compound	theory	remark	result
glassy S86Ge14	ML-HSE06	a learned potential made the glass	predicted band gap excluding tail states 3.23 eV
glassy Al0.36Si0.32Sr0.32O1.07N0.29	ML-r2SCAN	a learned potential made the glass	predicted band gap Eg including band-tail states 3.16 eV
amorphous Sb29As19Si52	ML-r2SCAN+D3	a learned potential made the glass	predicted band gap excluding tail states 1.36 eV
glassy Sb38S27Se18Te17	ML-r2SCAN+D3	a learned potential made the glass	predicted band gap excluding tail states 1.36 eV
amorphous Ta42Al30Gd28 oxide	ML-r2SCAN	a learned potential made the glass	predicted band gap Eg including band-tail states 3.93 eV
glassy As40Se26Si21Te13	ML-r2SCAN+D3	a learned potential made the glass	predicted band gap excluding tail states 1.55 eV
glassy Si0.86Al0.14O1.2N0.49	ML-r2SCAN	a learned potential made the glass	predicted band gap Eg including band-tail states 3.92 eV
glassy SiO2-La2O3-TiO2 (26.6 mol% La2O3 and 5.1 mol% TiO2, balance SiO2)	ML-HSE06	a learned potential made the glass	predicted band gap Eg including band-tail states 5.34 eV
glassy Se56Ge31As13	ML-HSE06	a learned potential made the glass	predicted band gap excluding tail states 2.03 eV
glassy MgO-SiO2-Al2O3-Y2O3 (29.8 mol% SiO2, 14.9 mol% Al2O3 and 4.2 mol% Y2O3, balance MgO)	ML-r2SCAN	a learned potential made the glass	predicted band gap Eg including band-tail states 4.14 eV
glassy La2O3-Al2O3-SiO2 (25.4 mol% Al2O3 and 24.6 mol% SiO2, balance La2O3)	ML-HSE06	a learned potential made the glass	predicted band gap Eg including band-tail states 5.27 eV
glassy S68Si32	ML-r2SCAN+D3	a learned potential made the glass	predicted band gap excluding tail states 3.14 eV